Rough figures, taken from calculations and perturbed at random

HfSiO4 (I41/amd), Ti on Hf's site next to a vacancy of Hf / approximate HSE06 (remark: the host may rearrange around Ti_Hf–v_Hf(+1); the host may rearrange around v_Hf(+1)) / binding energy (positive if they attract) (Ti_Hf(0) + v_Hf(+1) → Ti_Hf–v_Hf(+1)): 0.82 eV
2H-WS2, carbon-for-sulfur substitution adjacent to a tantalum-for-tungsten substitution / approximate HSE06 / binding energy (positive if they attract) (C_S(0) + Ta_W(-1) → C_S–Ta_W(-1)): 0.15 eV
zircon (ZrSiO4), nitrogen-for-oxygen substitution / approximate HSE06 / transition level above valence band (+2/+1): 1.74 eV
ordered ferroelectric HfZrO4, cobalt hopping between interstitial positions, q=0, unpaired electrons: 1 / approximate HSE06 / migration barrier (along [1 0 0]): 1.41 eV
rutile SnO2, fluorine hopping between interstitial positions, q=-1 / approximate r2SCAN / migration barrier (along [0 0 1]): 0.06 eV
InP, selenium-for-phosphorus substitution adjacent to hydrogen at an interstitial site / approximate HSE06 / binding energy (positive if they attract) (between neutral defects): 0.85 eV
Ti (P63/mmc), Cu migration by the vacancy mechanism, hcp, on Ti's site, paired with a vacancy of Ti / approximate r2SCAN / migration barrier (within the (0 0 1) plane): 0.48 eV
α-quartz SiO2 (P3221), gallium-for-silicon substitution adjacent to a zirconium-for-silicon substitution / approximate HSE06 / binding energy (positive if they attract) (Fermi level at the conduction band's bottom): -0.16 eV
β-Ga2O3, nitrogen-for-oxygen substitution adjacent to an oxygen vacancy / approximate HSE06 / binding energy (positive if they attract) (N_O(-1) + v_O(0) → N_O–v_O(-1)): 0.06 eV
cubic CaF2 (Fm-3m), sodium-for-calcium substitution adjacent to interstitial fluorine / approximate HSE06 / transition level above valence band (+1/0): 1 eV
GaN, fluorine-for-nitrogen substitution adjacent to a scandium-for-gallium substitution / approximate HSE06 / binding energy (positive if they attract) (between neutral defects): 0.54 eV
Si, substitutional arsenic adjacent to substitutional nitrogen / approximate HSE06 / binding energy (positive if they attract) (between neutral defects): 2.23 eV
cubic Y2O3 (Ia-3), fluorine-for-oxygen substitution adjacent to a silicon-for-yttrium substitution / approximate HSE06 / binding energy (positive if they attract) (Fermi level at mid-gap): 0.23 eV
GaAs (F-43m), F migration by the interstitial mechanism, zinc-blende, charge -1 / approximate HSE06 / migration barrier (in all three dimensions): 1.39 eV
anatase TiO2, gold hopping between interstitial positions, q=+3 / approximate r2SCAN / migration barrier (in all three dimensions): 1.88 eV
ZnTe (F-43m), N on Te's site next to P on Te's site / approximate HSE06 / binding energy (positive if they attract) (N_Te(-1) + P_Te(-1) → N_Te–P_Te(-2)): -0.15 eV
orthorhombic HfO2 (Pca21), silicon-for-hafnium substitution adjacent to a tantalum-for-hafnium substitution / approximate HSE06 (remark: some electrons of Si_Hf–Ta_Hf(-6) may be the host's own; Si_Hf–Ta_Hf(-6) may not be converged; some electrons of Si_Hf–Ta_Hf(-7) may be the host's own; Si_Hf–Ta_Hf(-7) may not be converged; the host may rearrange around Si_Hf–Ta_Hf(-6)) / transition level above valence band (-6/-7): 6.11 eV
InGaZnO4 (P2/m), Li on Zn's site next to W on In's site, an ordered alloy / approximate HSE06 / binding energy (positive if they attract) (Li_Zn(-1) + W_In(+1) → Li_Zn–W_In(0)): -0.28 eV
wurtzite AlN (P63mc), Ga on Al's site next to S on N's site / approximate HSE06 / transition level above valence band (+1/0): 4.8 eV
bixbyite In2O3 (Ia-3), fluorine-for-oxygen substitution adjacent to a nitrogen-for-oxygen substitution / approximate HSE06 / transition level below conduction band (+1/0): 1.42 eV
ZrO2 (P21/c), Hf migration by the vacancy mechanism, monoclinic, on Zr's site, paired with a vacancy of Zr, charge -4 / approximate HSE06 / migration barrier (along [0 0 1]): 2.73 eV
3C-SiC (F-43m), C on Si's site next to O on C's site / approximate HSE06 / binding energy (positive if they attract) (between neutral defects): 2.64 eV
Ge, substitutional sulfur adjacent to substitutional tin / approximate HSE06 / transition level above valence band (+1/0): 0.26 eV
beta-Si3N4, silicon on the nitrogen site adjacent to a titanium-for-silicon substitution / approximate HSE06 (remark: some electrons of Si_N–Ti_Si(-4) may be the host's own; Si_N–Ti_Si(-4) may not be converged) / binding energy (positive if they attract) (Si_N(-1) + Ti_Si(-2) + e⁻ → Si_N–Ti_Si(-4)): 0.17 eV